ML estimates

formula & space group & system & functional & result \\
\hline
film of Cs₂Se₃(010) on CuInSe₂(110) & - & - & ML-r2SCAN+rVV10 with HSE06 band edges & VBO (film relative to the substrate) -0.22 eV \\
C18H10N4O4Cu & P-3m1 & (0001) surface, from the bulk band edges & ML-r2SCAN+rVV10 & ionisation energy 5.40 eV \\